These calculated values have been blurred a little, so none is exact.

The entry for F migration by the interstitial mechanism in InGaZnO4 (P2/m, ordered crystalline, charge -1) records the approximate r²SCAN upper bound on the migration barrier in the (0 0 1) plane as about 1.31 eV.
As for interstitial gold (Au(i)) diffusion in polar orthorhombic HfO2 (Pca21, -1 charge state) (remark: In r2SCAN a form with the displaced host atom further from the guest, or the host further rearranged, lies up to 0.1 eV below the lowest compact form), the activation barrier for 3D migration (upper bound) with approximate r²SCAN comes out at about 2.62 eV.
In the case of C migration by the vacancy mechanism in HfO2 (P21/c, monoclinic, on O's site, paired with a vacancy of O, charge 0), the activation barrier for 3D migration (upper bound) from approximate r²SCAN is about 3.19 eV.
Note on interstitial cobalt (Co(i)) diffusion in wurtzite BeO (P63mc, +1 charge state, unpaired electrons: 2): activation barrier for 3D migration (upper bound) with approximate r²SCAN is 1.18 eV.
System: interstitial tungsten (W(i)) diffusion in ordered zinc-blende In0.5Ga0.5As (P-4m2, +2 charge state, unpaired electrons: 2) (remark: The search reached its limit of time before it had tried every likely hop, so a lower path is likelier than usual; If the spin changes on the way, to 4 unpaired electrons, the barrier in HSE06 could be as low as 0.90 eV); functional: approximate r²SCAN; activation barrier for 3D migration (upper bound): 1.3 eV.
[approximate r²SCAN] The activation barrier for 3D migration (upper bound) for interstitial helium (He(i)) diffusion in rutile O2Sn (P42/mnm, neutral) is 1.6 eV.
For interstitial sodium (Na(i)) diffusion in zircon-type HfO4Si (I41/amd, +1 charge state), the activation barrier for 3D migration (upper bound) expected from approximate r²SCAN is 2.1 eV.
Using approximate r²SCAN, we find that the activation barrier for 3D migration (upper bound) for interstitial potassium (K(i)) diffusion in tetragonal OSn (P4/nmm, +1 charge state) is 1.49 eV.
